Fm-3m LaMg3(111) on P-31m Ta2N(10-10) | ML-r2SCAN+rVV10 (remark: this method failed a lab check) | ideal work of separation 3.0 J m⁻²
rhombohedral Ba3P2O8(0001) grown on cubic Si(111) | ML-r2SCAN+rVV10 (remark: this method failed a lab check) | ideal work of separation 0.3 J m⁻²
orthorhombic Sr2SnS4(100) grown on orthorhombic BaNb2O6(010) | ML-r2SCAN+rVV10 (remark: this method failed a lab check) | ideal work of separation 0.8 J m⁻²
tetragonal NbAs(001) grown on cubic ZnSe2(100) | ML-r2SCAN+rVV10 (remark: this method failed a lab check) | ideal work of separation 3.2 J m⁻²
cubic ThRh3(100) grown on tetragonal Ag4SiO4(101) | ML-r2SCAN+rVV10 (remark: this method failed a lab check) | ideal work of separation 2.9 J m⁻²
cubic HfRu(110) grown on cubic BeS(111)A, fit 2 | ML-r2SCAN+rVV10 (remark: this method failed a lab check) | ideal work of separation 1.9 J m⁻²
cubic Nb(100) grown on cubic MgSe2(100) | ML-r2SCAN+rVV10 (remark: this method failed a lab check) | ideal work of separation 3.5 J m⁻²
monoclinic MoO2(10-1) grown on cubic AlP(110) | ML-r2SCAN+rVV10 (remark: this method failed a lab check) | ideal work of separation 1.3 J m⁻²
cubic KF(100) grown on rhombohedral MgTiO3(0001) | ML-r2SCAN+rVV10 (remark: this method failed a lab check) | ideal work of separation 1.0 J m⁻²
rhombohedral Sb(0001) grown on trigonal TiS2(0001) | ML-r2SCAN+rVV10 (remark: this method failed a lab check) | ideal work of separation 0.4 J m⁻²
tetragonal WSi2(001) grown on orthorhombic SrSnO3(010) | ML-r2SCAN+rVV10 (remark: this method failed a lab check) | ideal work of separation 2.6 J m⁻²
Fd-3m Ge(110) on Pnna SnWO4(010) | ML-r2SCAN+rVV10 (remark: this method failed a lab check) | ideal work of separation 0.6 J m⁻²
Fm-3m LaMg3(111) on Fm-3m MgS(100), fit 2 | ML-r2SCAN+rVV10 (remark: this method failed a lab check) | ideal work of separation 0.8 J m⁻²
cubic Th(100) grown on tetragonal CuBS2(101) | ML-r2SCAN+rVV10 (remark: this method failed a lab check) | ideal work of separation 2.4 J m⁻²
tetragonal La2O2Te(103) grown on tetragonal GeO2(100), fit 3 | ML-r2SCAN+rVV10 (remark: this method failed a lab check) | ideal work of separation 0.9 J m⁻²
TiSi2(111) [Fddd] grown on cubic InP(110), fit 2 | ML-r2SCAN+rVV10 (remark: this method failed a lab check) | ideal work of separation 1.1 J m⁻²
tetragonal Pt3Ge(101) grown on orthorhombic AgCu2PS4(010) | ML-r2SCAN+rVV10 (remark: this method failed a lab check) | ideal work of separation 1.2 J m⁻²
orthorhombic Bi2GeO5(100) grown on cubic CaF2(110) | ML-r2SCAN+rVV10 (remark: this method failed a lab check) | ideal work of separation 0.8 J m⁻²
rhombohedral LaCuO3(01-12) grown on trigonal SiTe2(10-10), fit 4 | ML-r2SCAN+rVV10 (remark: this method failed a lab check) | ideal work of separation 2.0 J m⁻²
I-43d Sc4C3(100) on R-3m PtTe(0001) | ML-r2SCAN+rVV10 (remark: this method failed a lab check) | ideal work of separation 1.6 J m⁻²
cubic Na2O(110) grown on cubic La2Hf2O7(110) | ML-r2SCAN+rVV10 (remark: this method failed a lab check) | ideal work of separation 1.1 J m⁻²
orthorhombic ZrGe2(010) grown on tetragonal ZnSnP2(101) | ML-r2SCAN+rVV10 (remark: this method failed a lab check) | ideal work of separation 1.8 J m⁻²
R-3m KLaO2(0001) on P-6m2 GaSe(0001) | ML-r2SCAN+rVV10 (remark: this method failed a lab check) | ideal work of separation 0.2 J m⁻²
orthorhombic BiInO3(110) grown on monoclinic BaTi2O5(001) | ML-r2SCAN+rVV10 (remark: this method failed a lab check) | ideal work of separation 1.1 J m⁻²
rhombohedral NaTlO2(10-14) grown on tetragonal Sr2TiO4(001) | ML-r2SCAN+rVV10 (remark: this method failed a lab check) | ideal work of separation 1.1 J m⁻²
tetragonal NbAs(001) grown on cubic La2O3(110) | ML-r2SCAN+rVV10 (remark: this method failed a lab check) | ideal work of separation 1.7 J m⁻²
Fm-3m CaF2(111) on Fm-3m Co2FeAl(111) | ML-r2SCAN+rVV10 (remark: this method failed a lab check) | ideal work of separation 0.9 J m⁻²
cubic Ni3Si(111) grown on rhombohedral KBrO3(11-20) | ML-r2SCAN+rVV10 (remark: this method failed a lab check) | ideal work of separation 1.3 J m⁻²
trigonal CaI2(0001) grown on cubic Si(111), fit 2 | ML-r2SCAN+rVV10 (remark: this method failed a lab check) | ideal work of separation 0.3 J m⁻²
orthorhombic LaGaO3(100) grown on hexagonal BeO(10-10) | ML-r2SCAN+rVV10 (remark: this method failed a lab check) | ideal work of separation 1.5 J m⁻²
orthorhombic BaAg2(112) grown on cubic Ag2O(110) | ML-r2SCAN+rVV10 (remark: this method failed a lab check) | ideal work of separation 2.4 J m⁻²
trigonal La2O3(0001) grown on rhombohedral RbHoS2(11-20) | ML-r2SCAN+rVV10 (remark: this method failed a lab check) | ideal work of separation 0.9 J m⁻²